Surrogate-model predictions

- hexagonal MoTe<sub>2</sub>(0001)/PdF<sub>4</sub>(010) interface: ML-predicted r²SCAN+rVV10 work of separation 1 J/m²
- CoPt(100)/MgTe(10-10) interface: ML-predicted r²SCAN+rVV10 (remark: this method failed a lab check: work of separation) work of separation 1.6 J/m²
- PdF<sub>4</sub>(100)/AgScO<sub>2</sub>(0001) interface: ML-predicted r²SCAN+rVV10 work of separation 1.9 J/m²
- Fd-3m ZrW2(110) on P6/mmm NbB2(10-11): ML-predicted r²SCAN+rVV10 work of separation 4.5 J/m²
- Ti<sub>2</sub>C(111)/Nb<sub>2</sub>GaC(0001) interface: ML-predicted r²SCAN+rVV10 work of separation 5.7 J/m²
- InTaO<sub>4</sub>(010) (wolframite type)/Ti(0001) interface: ML-predicted r²SCAN+rVV10 (remark: this method failed a lab check: a work of adhesion's change between two substrates) work of separation 3.8 J/m²
- TiTe<sub>2</sub>(0001)/cubic GaN(100) interface: ML-predicted r²SCAN+rVV10 (remark: this method failed a lab check: work of separation) work of separation 0.6 J/m²
- CaNb<sub>2</sub>O<sub>6</sub>(100)/TiO<sub>2</sub>(101) [I4<sub>1</sub>/amd] interface: ML-predicted r²SCAN+rVV10 work of separation 0.7 J/m²
- ThRh<sub>3</sub>(100)/Ga<sub>2</sub>AsP(100) [zincblende (110)] interface: ML-predicted r²SCAN+rVV10 (remark: this method failed a lab check: work of separation) work of separation 4.1 J/m²
- NbTe<sub>4</sub>(111)/HfW<sub>2</sub>(111) interface: ML-predicted r²SCAN+rVV10 work of separation 3.3 J/m²
- Fd-3m LiGa(110) on Fd-3m Fe3O4(100): ML-predicted r²SCAN+rVV10 work of separation 1.6 J/m²
- I4/mcm Ta2Si(101) on Cmc21 Si2N2O(110): ML-predicted r²SCAN+rVV10 (remark: this method failed a lab check: work of separation) work of separation 2.6 J/m²
- NiSi(001)/BaBr<sub>2</sub>(101) interface: ML-predicted r²SCAN+rVV10 (remark: this method failed a lab check: work of separation) work of separation 0.5 J/m²
- HfSi<sub>2</sub>(021)/La<sub>2</sub>O<sub>2</sub>S(0001) interface: ML-predicted r²SCAN+rVV10 (remark: this method failed a lab check: work of separation) work of separation 1 J/m²
- Pm-3m SrMg(110) on P-3m1 Zr5Te6(10-11): ML-predicted r²SCAN+rVV10 work of separation 1.1 J/m²
- YbIn(111)/As(0001) interface: ML-predicted r²SCAN+rVV10 work of separation 1.1 J/m²
- P63mc ZnS(10-10) on P63/mmc LaSeF(10-12): ML-predicted r²SCAN+rVV10 work of separation 0.8 J/m²
- R-3c TeO3(01-12) on Pmc21 ScAlN2(010) [wurtzite (10-10)]: ML-predicted r²SCAN+rVV10 work of separation 3.3 J/m²
- LaPd<sub>3</sub>(110)/cubic ZnS(100) interface: ML-predicted r²SCAN+rVV10 (remark: this method failed a lab check: work of separation) work of separation 2 J/m²
- RbHoS<sub>2</sub>(10-14)/AgAlO<sub>2</sub>(10-10) interface: ML-predicted r²SCAN+rVV10 work of separation 0.7 J/m²
- Os(10-10)/Zr<sub>5</sub>Te<sub>6</sub>(10-11) interface: ML-predicted r²SCAN+rVV10 work of separation 2.4 J/m²
- TaSe<sub>3</sub>(10-1)/PtAl(111) interface: ML-predicted r²SCAN+rVV10 work of separation 0.9 J/m²
- Al(100)/CsICl<sub>2</sub>(11-20) interface: ML-predicted r²SCAN+rVV10 (remark: this method failed a lab check: work of separation) work of separation 0.5 J/m²
- ScGe(111)/NbIr(110) interface: ML-predicted r²SCAN+rVV10 work of separation 3.3 J/m²
- Al<sub>2</sub>O<sub>3</sub>(100) (β-gallia structure)/W(110) interface: ML-predicted r²SCAN+rVV10 (remark: this method failed a lab check: a work of adhesion's change between two substrates) work of separation 0.8 J/m²
- PdHg(101)/AgAlO<sub>2</sub>(11-20) interface: ML-predicted r²SCAN+rVV10 (remark: this method failed a lab check: work of separation) work of separation 1.1 J/m²
- NbAs(001)/FeNi<sub>3</sub>(110) interface: ML-predicted r²SCAN+rVV10 work of separation 5.3 J/m²
- NaF(001) (rock salt type)/Ru(0001) interface: ML-predicted r²SCAN+rVV10 (remark: this method failed a lab check: a work of adhesion's change between two substrates) work of separation 0.5 J/m²
- hexagonal Co(0001)/AgI(111)A interface: ML-predicted r²SCAN+rVV10 (remark: this method failed a lab check: work of separation) work of separation 1.2 J/m²
- NbIr<sub>3</sub>(110)/AlSb(110) interface: ML-predicted r²SCAN+rVV10 (remark: this method failed a lab check: work of separation) work of separation 3.3 J/m²
- Sb<sub>2</sub>TeSe<sub>2</sub>(0001)/RuAl<sub>2</sub>(001) interface: ML-predicted r²SCAN+rVV10 work of separation 1 J/m²
- P-3m1 SnSe2(0001) on P-3m1 MgAl2C2(0001): ML-predicted r²SCAN+rVV10 work of separation 0.7 J/m²